film of crystalline Ta₃HfC₄ on a-Al₂O₃
functional: ML-DFT (r2SCAN)
remark: a learned potential made the glass
unrelaxed work of separation: 1.44 J m⁻²